Estimates, from a fitted model

ML-estimated band-gap energy [eV]
Ni1.4Cu0.6SiO4: 3.08
Sb2Ba3Se6: 1.55
SnAlBiO4: 2.64
Zn0.6Pb0.4Cl2: 4.72
CrGeSe3: 0.99
S3C4I1.5Cl1.5N5: 2.87
Sm5Br8.8I2.2: 1.59
Al0.8In0.2Sb: 1.53
Y4Se3O4: 1.86
ZrSe0.03S1.97: 1.79
Rb2CF6: 9.40
RbLuW2O8: 4.25
SmZnAsSe: 1.34
Fe2SmCd1.2Mg1.8O6.92: 1.95
Nd2WSSe4: 0.99
Ba2NbPO6: 3.44